- trigonal KCdAlF₆ in P3̄1c, No. 163: ML-DFT (r2SCAN) energy separation to the next conduction band 0.69 eV
- RbHoMo2O8 in Pbcn: ML-DFT (r2SCAN) energy separation to the next conduction band 0.02 eV
- Gd2Ga4O9 in Pbam: ML-DFT (r2SCAN) energy separation to the next conduction band 1.03 eV
- rhombohedral Cs₃CeBi₃S₈ in R3̄m, No. 166: ML-r2SCAN+rVV10 energy separation to the next conduction band 0.04 eV
- tetragonal Rb₃H₂GaMo₄O₁₆ in I4̄2d, No. 122: ML-DFT (r2SCAN) energy separation to the next conduction band 0.01 eV
- FrHg2GaF8 in C2/m: ML-DFT (r2SCAN) energy separation to the next conduction band 2.80 eV
- orthorhombic SbO(AsO₄) in Pnma, No. 62: ML-DFT (r2SCAN) energy separation to the next conduction band 0.85 eV
- rhombohedral HfTa(PO₄)₃ in R3c, No. 161: ML-DFT (r2SCAN) energy separation to the next conduction band 0.00 eV
- DyPS4 in P-1: ML-r2SCAN+rVV10 energy separation to the next conduction band 0.37 eV
- triclinic BiCoVO₅ in P1̄, No. 2: ML-DFT (r2SCAN) energy separation to the next conduction band 0.07 eV
- RbTlHg2F8 in P2/m: ML-DFT (r2SCAN) energy separation to the next conduction band 2.55 eV
- trigonal KTlSeBr₆ in P312, No. 149: ML-r2SCAN+rVV10 energy separation to the next conduction band 0.56 eV